Estimated by a model fitted to DFT

{"compound": "body-centered cubic Li(110) deposited on cubic TiPtGe(110)", "method": "surrogate r2SCAN+rVV10", "remark": "this method failed a lab check: work of separation", "work of separation W_sep [J m⁻²]": 2.28}
{"compound": "cubic LaPb3(110) deposited on 3C-Ag(110)", "method": "surrogate r2SCAN+rVV10", "work of separation W_sep [J m⁻²]": 1.55}
{"compound": "fcc Cu(100) deposited on skutterudite IrSb3(110)", "method": "surrogate r2SCAN+rVV10", "remark": "this method failed a lab check: work of separation", "work of separation W_sep [J m⁻²]": 2.05}
{"compound": "C49-structured TiSi2(111)–Ni(111) interface", "method": "surrogate r2SCAN+rVV10", "remark": "this method has passed no lab check, and failed one on pairs that react", "work of separation W_sep [J m⁻²]": 4.05}
{"compound": "pyrochlore Bi2Ir2O7(110) deposited on Mn5Si3-type Ti5Si3(10-10)", "method": "surrogate r2SCAN+rVV10", "work of separation W_sep [J m⁻²]": 5.39}
{"compound": "cubic Ta3Al2C(110) deposited on trirutile-type Bi2MgO6(110)", "method": "surrogate r2SCAN+rVV10", "remark": "this method failed a lab check: work of separation", "work of separation W_sep [J m⁻²]": 7.79}
{"compound": "P21/c MoO2(010) on Pnma NdRhO3(011)", "method": "surrogate r2SCAN+rVV10", "remark": "this method failed a lab check: work of separation", "work of separation W_sep [J m⁻²]": 2.04}
{"compound": "fcc Cu(110) deposited on orthorhombic Si2N2O(110)", "method": "surrogate r2SCAN+rVV10", "remark": "this method failed a lab check: work of separation", "work of separation W_sep [J m⁻²]": 1.7}